Surrogate-model predictions

Calculations on a Li_i interstitial next to interstitial nitrogen in monoclinic HfO2 (P21/c) with ML-predicted HSE06 yield a defect-pair binding energy for Li_i(+1) + N_i(-1) → Li_i–N_i(0) of 0.64 eV.